About these data: all values are estimated by a machine-learned model of the named method and are neither calculated nor measured. Some random noise has been added.

For reference, the estimated DFT (r2SCAN) best-site segregation energy for a single Sb atom replacing Ge at the interface that Ge(001) forms with HfRh (remark: an idealized interface) is about -1.28 eV.
We report the estimated hybrid DFT (HSE06) binding energy of the complex for neutral pair from neutral constituents (energy cost of separating the pair) for a complex of a substitutional S dopant and a substitutional Y dopant in diamond-cubic germanium (Fd$\bar{3}$m) as 2.74 eV.
Estimated DFT (r2SCAN) | the Sc_i defect at the interface that Si(001) forms with Sn$_{0.6}$Zn$_{0.4}$O$_{1.6}$ (remark: an idealized interface; a learned potential made the glass) | segregation energy (dopant energy at the best interface site minus that inside the semiconductor) | -4.6 eV
For the relaxed separation energy per unit area of Sn(100) on Nb-terminated Nb$_{2}$AlC(0001) (211 MAX structure) with Si at a coverage of 0.60 ML between them (remark: not checked against measurements), estimated DFT (r2SCAN) yields 1.5 J m-2.
Estimated hybrid DFT (HSE06) predicts the binding energy of the complex (isolated defects minus complex) for neutral defects for a defect pair of oxygen incorporated on the silicon sublattice and strontium incorporated on the germanium sublattice (OSi–SrGe) in zinc-blende Si0.5Ge0.5 (alloy in an ordered configuration) to be about 3.7 eV.
For a system consisting of an extra Mn atom between lattice sites added to a vacancy with two Bi on neighbouring lattice sites in Si, the estimated hybrid DFT (HSE06) trapping energy (energy released when the neutral cluster binds one more neutral interstitial) is 1.93 eV.
For a vacancy of N next to interstitial Al in wurtzite AlN (P63mc), the E$_b$ (neutral pair from neutral constituents, isolated defects minus complex) at the estimated hybrid DFT (HSE06) level of theory is about 2.2 eV.
The short answer is that the estimated hybrid DFT (HSE06) interstitial-to-cluster binding energy for an interstitial Pt atom trapped by the dopant-decorated vacancy P2V in diamond-cubic germanium (remark: all defects neutral) is 4.2 eV.
